Estimated by a model fitted to DFT

{"formula": "argutite (GeO2)", "case": "complex of Li substituting for Ge and the O_i defect at nearest-neighbour separation", "xc": "ML-estimated HSE06", "binding energy for Li_Ge(-2) + O_i(0) → Li_Ge–O_i(-2) [eV]": 1.57}
{"formula": "β-Ga2O3", "case": "Fe substituting for Ga next to La replacing a Ga atom", "xc": "surrogate HSE06", "complex binding energy for total charge +1 [eV]": 0.31}
{"formula": "monoclinic ZrO2", "case": "iron interstitial beside fluorine substituting for oxygen", "xc": "ML-estimated HSE06", "defect-pair binding energy for F_O(+1) + Fe_i(0) → F_O–Fe_i(+1) [eV]": 0.14}
{"formula": "hexagonal La2O3", "case": "nearest-neighbour configuration of B on the La sublattice and a single O interstitial", "xc": "ML-HSE06", "binding energy (positive if they attract) (between neutral defects) [eV]": 0.09}
{"formula": "alpha-GaN", "case": "F on N's site next to Sn on Ga's site", "xc": "ML-HSE06", "binding energy for all-neutral constituents [eV]": 1.11}
{"formula": "rutile SnO2", "sg": "P42/mnm", "case": "nearest-neighbour configuration of a single O vacancy and Cd occupying one Sn site", "xc": "surrogate HSE06", "binding energy with the Fermi level at the conduction band's bottom [eV]": 1.65}
{"formula": "monoclinic HfO2", "case": "Ta_Hf-W_Hf pair", "xc": "ML-predicted HSE06", "charge-conserving binding energy for Ta_Hf(+1) + W_Hf(+2) → Ta_Hf–W_Hf(+3) [eV]": -0.27}
{"formula": "silicon", "case": "complex of interstitial Co and an interstitial Mn atom at nearest-neighbour separation", "xc": "surrogate HSE06", "neutral binding energy [eV]": 0.75}
{"formula": "zinc-blende GaAs", "sg": "F-43m", "case": "Sc_Ga substitutional defect paired with one Se atom in place of a host As atom at nearest-neighbour distance", "xc": "ML-estimated HSE06", "fixed-charge binding energy for Sc_Ga(0) + Se_As(+1) → Sc_Ga–Se_As(+1) [eV]": 0.18}
{"formula": "zinc-blende BAs", "case": "F substituting for As with the Zn-on-B substitution as its nearest neighbour", "xc": "estimated HSE06", "complex binding energy for total charge 0 [eV]": 1.99}
{"formula": "α-quartz SiO2", "case": "Al on Si's site next to a vacancy of Si", "xc": "estimated HSE06", "neutral binding energy [eV]": 1.82}
{"formula": "α-Al2O3", "sg": "R-3c", "case": "Li_Al substitution paired with a Cl interstitial", "xc": "ML-predicted HSE06", "binding energy (positive if they attract) (Fermi level at the valence band's top) [eV]": 1.12}